Surrogate-model predictions

Compound & Theory & Remark & Result \\
\hline
P4/mbm Nb₃B₂(110) on a R3̄m Al₄C₃(0001) substrate & estimated r²SCAN+rVV10 & this method failed a lab check: work of separation & work of separation per unit area 2.8 J/m² \\
Ce(111) on Sr-terminated SrHfO₃(010) & estimated r²SCAN+rVV10 & this method failed a lab check: a work of adhesion's change between two substrates & interface separation energy 1.3 J/m² \\
Fm3̄m Cu(110) on a P6/mmm AlB₂(101̄2) substrate & estimated r²SCAN+rVV10 & - & work of separation per unit area 3.1 J/m² \\
Fm3̄m Ir(111) on a P4/mbm Ta₃B₂(111) substrate & estimated r²SCAN+rVV10 & - & work of separation per unit area 5.5 J/m² \\
P6̄m2 NbN(101̄0) on an Immm Rb₂PtS₂(001) substrate & estimated r²SCAN+rVV10 & this method failed a lab check: work of separation & work of separation per unit area 0.6 J/m² \\
Pm3̄m NdHg(100) on a P3̄m1 MgCl₂(0001) substrate & estimated r²SCAN+rVV10 & this method failed a lab check: work of separation & work of separation per unit area 0.3 J/m² \\
Pn3̄m Cu₂O(111) on a Fd3̄m CoCr₂O₄(111) substrate & estimated r²SCAN+rVV10 & - & work of separation per unit area 1.3 J/m² \\
I4/mcm Mo₅Si₃(110) on an I4̄3d Th₃P₄(110) substrate & estimated r²SCAN+rVV10 & this method failed a lab check: work of separation & work of separation per unit area 3 J/m² \\
Fm3̄m K₂Se(111) on an I4̄ InPS₄(100) substrate & estimated r²SCAN+rVV10 & - & work of separation per unit area 0.3 J/m² \\
I4/mcm Co2B(211) on I-42d CuInSe2(101) & estimated r²SCAN+rVV10 & this method failed a lab check: work of separation & work of separation per unit area 1.6 J/m² \\
Cmcm V₂B₃(010) on an I4/m Nb₄N₅(001) substrate & estimated r²SCAN+rVV10 & - & work of separation per unit area 5.7 J/m² \\
Pbcn W₂C(010) on a Pmmn Ag₃Sn(100) substrate & estimated r²SCAN+rVV10 & - & work of separation per unit area 2.8 J/m² \\